Machine-learning estimates, not calculations

At the ML-HSE06 level, the Si_C-Mn_i pair in 4H-SiC shows a binding energy (positive if they attract) (Si_C(0) + Mn_i(+1) → Si_C–Mn_i(+1)) of 0.82 eV.

At the estimated HSE06 level, a complex of the Ge-on-Ga substitution and Ti at a site normally held by Ga at nearest-neighbour separation in wurtzite GaN (P63mc) shows a charge-neutral pair binding energy of 0.04 eV.

At the ML-predicted HSE06 level, P on the Ga site beside Ni substituting for Ga in zinc-blende GaAs shows a binding energy at E_F = mid-gap of 0.55 eV.

According to surrogate HSE06, a complex of Fe at a site normally held by Zr and the O vacancy at nearest-neighbour separation in Hf0.5Zr0.5O2 in hafnia's polar orthorhombic form, with Hf and Zr in alternate (001) planes (remark: shallow levels aren't counted) has a position of the -3/-4 level above the VBM of 5.38 eV.

At the ML-estimated HSE06 level, Sb(i) in the +1 charge state in zinc-blende ZnTe shows a hopping barrier for long-range diffusion of 0.74 eV.

According to ML-predicted HSE06, Zn on Ge's site next to interstitial Li in Ge-I has a binding energy (positive if they attract) (Fermi level at the valence band's top) of 0.71 eV.

According to surrogate HSE06, interstitially diffusing H carrying total charge -1 in α-quartz SiO2 has a kinetic barrier to long-range diffusion of 0.82 eV.

According to surrogate HSE06, substitutional Fe on the Al sublattice paired with substitutional La on the Al sublattice in wurtzite AlN (P63mc) (remark: shallow levels aren't counted) has a E(0/-1) − E_VBM of 3.37 eV.